1. Rh(001) on a NiSi₂(110) (fluorite structure) substrate: ML-r2SCAN+rVV10 (remark: this method failed a lab check) interface separation energy 4.95 J/m2
2. BaHLuO₂ (P3₁, no. 144): ML-r²SCAN m_h 2.23 m_e
3. Lu₂SnTe (101̄4) surface (R3̄m, no. 166): ML-r²SCAN workfunction 3.96 eV
4. Fr2CsK3Mg6As6 (R3m): ML-HSE predicted bandgap 1.26 eV